Surrogate-model predictions

Task: estimate the ML-HSE06 result for a complex of lanthanum on a lattice site and gold on a lattice site in Si.
Answer: binding energy (positive if they attract) (Au_Si(0) + La_Si(-1) → Au_Si–La_Si(-1)) 1.62 eV

Q: What does ML-HSE06 give for Cu on Hf's site next to interstitial H in monoclinic HfO2 in P21/c?
A: The binding energy (positive if they attract) (Cu_Hf(-3) + H_i(-1) → Cu_Hf–H_i(-4)) is -0.16 eV.

Task: estimate the ML-predicted HSE06 result for a complex of the oxygen self-interstitial and sodium substituting for gallium in beta-Ga2O3 (remark: shallow levels aren't counted).
Answer: transition level above valence band (-2/-4) 3.91 eV

Task: estimate the ML-HSE06 result for a complex of zirconium substituting for aluminum and iodine substituting for oxygen in sapphire (Al2O3) (remark: shallow levels aren't counted).
Answer: transition level above valence band (0/-1) 7.34 eV

Q: What does ML-estimated HSE06 give for a complex of an interstitial copper atom and hafnium substituting for zirconium in baddeleyite (O2Zr)?
A: The binding energy (positive if they attract) (between neutral defects) is 0.05 eV.

Task: estimate the ML-predicted HSE06 result for a complex of hafnium substituting for silicon and arsenic substituting for oxygen in low quartz (O2Si) (remark: shallow levels aren't counted).
Answer: transition level above valence band (+4/+3) 0.73 eV

Task: estimate the estimated r²SCAN result for migration of the Ba_Si–V_Si pair in orthorhombic Si2Ti in Fddd (C54).
Answer: migration barrier 1.93 eV

Task: estimate the surrogate HSE06 result for a complex of niobium substituting for aluminum and a nitrogen-on-aluminum antisite defect in AlN.
Answer: binding energy (positive if they attract) (N_Al(0) + Nb_Al(+2) → N_Al–Nb_Al(+2)) 1.07 eV